Machine-learning estimates for possibly hypothetical materials (not simulated directly).

With ML-r2SCAN+rVV10 with HSE06 band edges, we obtain for Se-site Sb in BaSe3 (P-42_1m, No. 113) (remark: further charges may be stable) an E(1-/0) - E_VBM of 0.94 eV.